Y4RhS8 in No. 12 by ML-r2SCAN meta-GGA => largest phonon band gap 10 cm-1
Ta2Ti2Cr2Mo3W3 in No. 8 by ML-r2SCAN meta-GGA => T_vis of a 10 nm film 16.1 %
HfAs8O18 in No. 15 by ML-r2SCAN shifted to the HSE06 gap => n at 589 nm 1.91
SrGa2SiO6 in No. 1 by ML-r2SCAN meta-GGA => maximum k_t² 9.55 %